According to an ML model of the study of adsorption in HSE06 (starting from r2SCAN+rVV10's structures), the (101) face of CsPbAsS4 [No. 4] has a sulfur adsorption energy calculated with the HSE06 hybrid functional of 0.7 eV. At the ML-RPBE level, the (010) face of GeNbO4 [No. 12] shows an energy of adsorption of HCOO (GGA-RPBE) of -1.0 eV. At the ML-RPBE level, the (001) face of CoNi2Ag4 [No. 139] shows a ΔE_S (RPBE) of -0.3 eV. At the ML model of the study of adsorption in HSE06+D4 (starting from r2SCAN's structures) level, the (111) face of Y2AlB2 [No. 65] shows a F* adsorption energy ΔE_ads (hybrid DFT, HSE06+D4) of -2.7 eV. According to ML-RPBE, the (11-1) surface of HfMo2O6 [P21/c] has a ΔE_N (RPBE) of 0.2 eV. At the ML model of the study of adsorption in HSE06+D4 (starting from r2SCAN's structures) level, the (2-1-11) face of BeGa2GeAs4 [No. 147] shows a H* adsorption energy ΔE_ads (hybrid DFT, HSE06+D4) of -0.2 eV. At the ML model of the study of adsorption in HSE06 (starting from r2SCAN's structures) level, the (010) face of LiPu2N3 [No. 71] shows a fluorine adsorption energy calculated with the HSE06 hybrid functional of -0.7 eV. According to ML-r2SCAN meta-GGA, the (001) face of Ta2NbMg2 [No. 139] has a ΔE_O* (r2SCAN) of -2.0 eV. At the ML model of the study of adsorption in HSE06+D4 (starting from r2SCAN's structures) level, the (016) surface of La3Al5Cu5P2Pd5 [Pmmm] shows an E_ads of COOH (HSE06+D4) of -1.9 eV. According to ML-RPBE, the (0001) face of Mg2Ni9Ge8 [No. 162] has a ΔE_N (RPBE) of 0.6 eV. According to an ML model of the study of adsorption in HSE06+D4 (starting from r2SCAN's structures), the (101) face of SrPdIn [No. 62] has a H* adsorption energy ΔE_ads (hybrid DFT, HSE06+D4) of -0.4 eV. At the ML-RPBE level, the (001) face of Ir3Ge [No. 59] shows a ΔE_S (RPBE) of -1.4 eV. According to ML-RPBE, the (111) face of Nb2Cu6B [No. 225] has an energy of adsorption of CO (GGA-RPBE) of -1.4 eV. According to ML-RPBE, the (321) face of Co3Ga7 [No. 229] has an energy of adsorption of CH3 (GGA-RPBE) of 0.8 eV. According to an ML model of the study of adsorption in HSE06+D4 (starting from r2SCAN's structures), the (112) surface of YCuGeAs [P4/nmm] has an E_ads of CH3 (HSE06+D4) of 0.3 eV. At the ML model of the study of adsorption in HSE06 (starting from r2SCAN's structures) level, the (021) surface of Ag2HgGeTe2Se2 [C2] shows a HSE06 adsorption energy of OH of 0.7 eV. According to ML-RPBE, the (150) face of Y2CdN [No. 63] has an energy of adsorption of CO (GGA-RPBE) of -1.4 eV. According to an ML model of the study of adsorption in HSE06+D4 (starting from r2SCAN's structures), the (0001) face of In4Al2O9 [No. 165] has a F* adsorption energy ΔE_ads (hybrid DFT, HSE06+D4) of 1.3 eV. According to an ML model of the study of adsorption in HSE06+D4 (starting from r2SCAN's structures), the (010) surface of Pb3BiAuS5 [Cm] has a F* adsorption energy ΔE_ads (hybrid DFT, HSE06+D4) of 0.2 eV. According to an ML model of the study of adsorption in HSE06 (starting from r2SCAN's structures), the (010) face of Zn8NiLu3O9N3 [No. 1] has a HSE06 adsorption energy of H2O of -1.0 eV. At the ML-RPBE level, the (0001) face of Pt2SiSb [No. 187] shows an energy of adsorption of CO (GGA-RPBE) of -0.5 eV. At the ML-RPBE level, the (110) face of Y4MgGa9Fe3Co12Pb3 [No. 229] shows a ΔE_H (RPBE) of -0.7 eV. At the ML-r2SCAN meta-GGA level, the (100) face of BaCu4O4 [No. 125] shows an OH adsorption energy using the regularized-restored SCAN (r²SCAN) functional of 0.4 eV. At the ML-r2SCAN meta-GGA level, the (10-10) face of PtBi [No. 194] shows a ΔE_S* (r2SCAN) of -0.2 eV.